# Approximate values from a learned model (not calculations)

Pb(001) on ZnTiO3(10−14) (ilmenite structure)
functional: ML-r2SCAN+rVV10 with HSE06 band edges
electron barrier: 0.94 eV

Ga(010)/MgF2(110) interface
functional: ML-r2SCAN+rVV10 with HSE06 band edges
electron barrier: 2.93 eV

RuAl(110)/CaCO3(10−14) interface
functional: ML-r2SCAN+rVV10 with HSE06 band edges
electron barrier: 3.52 eV

CuPd(110)/rutile-type SiO2(110) interface
functional: ML-r2SCAN+rVV10 with HSE06 band edges
electron barrier: 3.72 eV

Na(110) on SrMoO4(112) (scheelite structure)
functional: ML-r2SCAN+rVV10 with HSE06 band edges
electron barrier: 0.35 eV

Pd(001)/ThO2(110) interface
functional: ML-r2SCAN+rVV10 with HSE06 band edges
electron barrier: 3.66 eV

Bi(0001)/YF3(111) interface
functional: ML-r2SCAN+rVV10 with HSE06 band edges
electron barrier: 4.25 eV

Re(0001)/Ta2O5(111) interface
functional: ML-r2SCAN+rVV10 with HSE06 band edges
electron barrier: 1.10 eV

Zn(0001)/LaAlO3(11−20) interface
functional: ML-r2SCAN+rVV10 with HSE06 band edges
electron barrier: 1.26 eV

Nb(110)/ZrSiO4(101) interface
functional: ML-r2SCAN+rVV10 with HSE06 band edges
electron barrier: 2.02 eV

Pt(111)/YAlO3(010) interface
functional: ML-r2SCAN+rVV10 with HSE06 band edges
electron barrier: 4.62 eV

Tl(0001)/tetragonal zirconia-type HfO2(001) interface
functional: ML-r2SCAN+rVV10 with HSE06 band edges
electron barrier: 1.26 eV

Os(0001)/Li2O(111) interface
functional: ML-r2SCAN+rVV10 with HSE06 band edges
electron barrier: 5.40 eV

Fe(110)/Al2SiO5(101) interface
functional: ML-r2SCAN+rVV10 with HSE06 band edges
electron barrier: 2.75 eV

Au(111)/KCl(001) interface
functional: ML-r2SCAN+rVV10 with HSE06 band edges
electron barrier: 3.75 eV

Zn(0001)/LaInO3(001) interface
functional: ML-r2SCAN+rVV10 with HSE06 band edges
electron barrier: 1.38 eV

Al3Sc(111) on LaScO3(001) (orthorhombic perovskite structure)
functional: ML-r2SCAN+rVV10 with HSE06 band edges
electron barrier: 1.80 eV

Cu(001) on LaGaO3(100) (orthorhombic perovskite structure)
functional: ML-r2SCAN+rVV10 with HSE06 band edges
electron barrier: 1.97 eV

CuPd(110)/Cu2O(111) interface
functional: ML-r2SCAN+rVV10 with HSE06 band edges
electron barrier: 1.08 eV

Sn(100)/LiYF4(112) interface
functional: ML-r2SCAN+rVV10 with HSE06 band edges
electron barrier: 4.04 eV

Re(0001)/β-gallia-type Ga2O3(010) interface
functional: ML-r2SCAN+rVV10 with HSE06 band edges
electron barrier: 0.94 eV

CuPd(110)/BaO(110) interface
functional: ML-r2SCAN+rVV10 with HSE06 band edges
electron barrier: 1.25 eV

Ir(111)/LiTaO3(10−10) interface
functional: ML-r2SCAN+rVV10 with HSE06 band edges
electron barrier: 1.98 eV

Ce(111) on AlF3(01−12) (rhombohedral trifluoride structure)
functional: ML-r2SCAN+rVV10 with HSE06 band edges
electron barrier: 2.29 eV